{"formula": "As3PRu6", "sg": "P4mm", "xc": "ML-r²SCAN", "intensity reflection coefficient at 450 nm [%]": 51.6}
{"formula": "La2Co2Si2C", "sg": "C2/m", "xc": "ML-r²SCAN", "intensity reflection coefficient at 450 nm [%]": 43.5}
{"formula": "Ac4CaTe3", "sg": "Cmmm", "xc": "ML-r2SCAN+rVV10", "intensity reflection coefficient at 450 nm [%]": 20.3}
{"formula": "TaAu3La2", "sg": "No. 25", "xc": "ML-r²SCAN", "intensity reflection coefficient at 450 nm [%]": 46.5}
{"formula": "Sn4Al", "sg": "No. 68", "xc": "ML-r²SCAN", "intensity reflection coefficient at 450 nm [%]": 81.3}
{"formula": "LaMn4Nb2Sn12", "sg": "P3m1", "xc": "ML-r²SCAN", "intensity reflection coefficient at 450 nm [%]": 57.4}
{"formula": "VCr3P2Pd2Pt", "sg": "No. 189", "xc": "ML-r²SCAN", "intensity reflection coefficient at 450 nm [%]": 48.4}
{"formula": "Au4Zr3Sr", "sg": "No. 123", "xc": "ML-r²SCAN", "intensity reflection coefficient at 450 nm [%]": 41.2}